| Compound | Space group | System | Functional | Migration barrier [eV] |
|---|---|---|---|---|
| trigonal rubidium potassium iron oxide Rb₃KFe₂O₈ | P3̄m1, trigonal | oxygen vacancy (Vac_{O}) diffusion, ion charge: -2, path: the easiest | ML-r2SCAN+U on a learned potential's paths | 0.75 |
| trigonal cesium potassium bromide Cs₂KBr₃ | P3̄m1, trigonal | potassium vacancy (Vac_{K}) diffusion, ion charge: 1, path: the easiest | ML-r2SCAN+rVV10 on a learned potential's paths | 0.69 |
| monoclinic lutetium molybdenum oxide LuMoO₄ | C2/c, monoclinic | lutetium vacancy (Vac_{Lu}) diffusion, ion charge: 3, path: the easiest | ML-r2SCAN+U on a learned potential's paths | 3.27 |
| Sr2CuO3 | Immm | Sr migration by the vacancy mechanism, charge: 2, path: the easiest | ML-r2SCAN on a learned potential's paths | 1.46 |